| compound | space group | system | method | remark | result |
|---|---|---|---|---|---|
| Ba2CuZn | R3m | (11-20) surface | ML-RPBE | - | COOH adsorption energy (RPBE) -1.46 eV |
| 1L-MoS2/arsenic(01-12) | - | - | ML-r²SCAN+rVV10 | - | unrelaxed W_sep 0.38 J m-2 |
| Pr3SbSe3 | #5 | - | ML-r²SCAN+rVV10 | - | effective mass of holes 0.52 m0 |
| palladium(111) on C54-structured titanium disilicide (001) | - | - | ML-r²SCAN+rVV10 | this method failed a lab check | interfacial work of separation 4.61 J m-2 |
| Nb6Al6ZnGaCo3 | #38 | - | ML-r2SCAN meta-GGA | - | predicted bandgap energy 0.00 eV |
| In0.6875Al0.3125As0.5625Sb0.4375/In0.25Al0.75Sb on InAs(001) | - | - | ML-HSE06+SOC | this method failed a lab check | conduction band discontinuity ΔE_c (positive if higher in In0.25Al0.75Sb) 0.73 eV |
| YAu4Cu | Cmmm | - | ML-r2SCAN meta-GGA | - | G 30.7 GPa |
| 1L-WSSe (Se side down)/molybdenum(100) | - | - | ML-r²SCAN+rVV10 with HSE06 band edges | this method failed a lab check | electron injection barrier 0.78 eV |